Crystal & Symmetry & Method & Surface energy γ [J m⁻²] \\
\hline
cubic ordered Ir$_3$Al$_{0.5}$Ga$_{0.5}$(1 1 0) surface & Fm-3m & ML-DFT (r2SCAN) & 2.36 \\